Surrogate-model predictions

{"formula": "orthorhombic Co2Si (001)/orthorhombic FeAl6 (001) interface", "xc": "ML-estimated r²SCAN+rVV10", "work of separation [J m-2]": 3.77}
{"formula": "tetragonal Zr2Si (101)/body-centered tetragonal In (101) interface", "xc": "ML-estimated r²SCAN+rVV10", "work of separation [J m-2]": 2.34}